# Surrogate-model predictions for real and hypothetical materials (not first-principles results)

When monolayer WSSe (Se side down) on VTe2 is calculated with ML-r²SCAN+rVV10 with HSE06 band edges (remark: this method failed a lab check), the ΦBn is 1.49 eV.
When HfSe₂ monolayer contacted by NbSe₂ is calculated with ML-r²SCAN+rVV10 with HSE06 band edges (remark: this method failed a lab check), the ΦBn is 0.88 eV.
When monolayer WSSe (Se side down) on Os(0001) is calculated with ML-r²SCAN+rVV10 with HSE06 band edges (remark: this method failed a lab check), the ΦBn is 0.96 eV.
We ran ML-r²SCAN+rVV10 with HSE06 band edges on GaTe monolayer contacted by W(100) (remark: this method failed a lab check) and found that its ΦBn is 1.20 eV.
When SnSe₂ monolayer contacted by Cu(111) is calculated with ML-r²SCAN+rVV10 with HSE06 band edges (remark: this method failed a lab check), the ΦBn is 0.02 eV.
We ran ML-r²SCAN+rVV10 with HSE06 band edges on WSe₂ monolayer contacted by Cu(111) (remark: this method failed a lab check) and found that its ΦBn is 0.65 eV.
We ran ML-r²SCAN+rVV10 with HSE06 band edges on GeSe monolayer contacted by Bi(0001) (remark: this method failed a lab check) and found that its ΦBn is 0.96 eV.
We ran ML-r²SCAN+rVV10 with HSE06 band edges on phosphorene monolayer contacted by Ru(101̄1) (remark: this method failed a lab check) and found that its ΦBn is 0.55 eV.
We ran ML-r²SCAN+rVV10 with HSE06 band edges on GaSe monolayer contacted by Ru(0001) (remark: this method failed a lab check) and found that its ΦBn is 0.90 eV.
We ran ML-r²SCAN+rVV10 with HSE06 band edges on α-In₂Se₃ monolayer (tetrahedral In down) contacted by IrTe₂ (remark: this method failed a lab check) and found that its ΦBn is 0.96 eV.
We ran ML-r²SCAN+rVV10 with HSE06 band edges on arsenene monolayer contacted by ZrN(100) (remark: this method failed a lab check) and found that its ΦBn is 0.31 eV.
We ran ML-r²SCAN+rVV10 with HSE06 band edges on α-In₂Se₃ monolayer (tetrahedral In down) contacted by Zn(101̄0) (remark: this method failed a lab check) and found that its ΦBn is 0.24 eV.
When MoTe₂ monolayer contacted by Zn(0001) is calculated with ML-r²SCAN+rVV10 with HSE06 band edges (remark: this method failed a lab check), the ΦBn is 0.49 eV.
We ran ML-r²SCAN+rVV10 with HSE06 band edges on GeSe monolayer contacted by Fe(110) (remark: this method failed a lab check) and found that its ΦBn is 1.00 eV.
We ran ML-r²SCAN+rVV10 with HSE06 band edges on arsenene monolayer contacted by AuIn₂(111) (remark: this method failed a lab check) and found that its ΦBn is 0.66 eV.
We ran ML-r²SCAN+rVV10 with HSE06 band edges on WSSe monolayer (S side down) contacted by V(110) (remark: this method failed a lab check) and found that its ΦBn is 0.73 eV.
We ran ML-r²SCAN+rVV10 with HSE06 band edges on GaTe monolayer contacted by NbSe₂ (remark: this method failed a lab check) and found that its ΦBn is 1.68 eV.
We ran ML-r²SCAN+rVV10 with HSE06 band edges on ZrNCl monolayer contacted by ZrSiTe (remark: this method failed a lab check) and found that its ΦBn is 0.34 eV.
We ran ML-r²SCAN+rVV10 with HSE06 band edges on WSSe monolayer (Se side down) contacted by Ni(111) (remark: this method failed a lab check) and found that its ΦBn is 0.95 eV.
We ran ML-r²SCAN+rVV10 with HSE06 band edges on monolayer HfS2 on Re(0001) (remark: this method failed a lab check) and found that its ΦBn is 0.32 eV.
When ZrS₃ monolayer contacted by TaN(100) is calculated with ML-r²SCAN+rVV10 with HSE06 band edges (remark: this method failed a lab check), the ΦBn is 0.06 eV.
When monolayer Sb2Te3 on Cr(110) is calculated with ML-r²SCAN+rVV10 with HSE06 band edges (remark: this method failed a lab check), the ΦBn is -0.23 eV.
When monolayer PdS2 on Sn(100) is calculated with ML-r²SCAN+rVV10 with HSE06 band edges (remark: this method failed a lab check), the ΦBn is 0.48 eV.
When MoSi₂N₄ monolayer contacted by TaC(100) is calculated with ML-r²SCAN+rVV10 with HSE06 band edges (remark: this method failed a lab check), the ΦBn is 0.01 eV.